formula; space group; theory; estimated bandgap [eV]
Zr4SiN2; No. 63; ML-r²SCAN; 0.00
RbKPbCaBr2Cl4; No. 11; ML-r²SCAN+rVV10; 4.45
intermetallic CdAuCa2; No. 166; ML-r²SCAN; 0.00
intermetallic SrRuBi; No. 62; ML-r²SCAN+rVV10; 0.00